Surrogate-model predictions

crystal  system  method  result
diamond  Si(i) with charge +4  estimated r2SCAN  kinetic barrier to long-range diffusion 2.76 eV
monoclinic HfO2  In_Hf-Se_O complex  estimated HSE06  pair binding energy at total charge -1 0.56 eV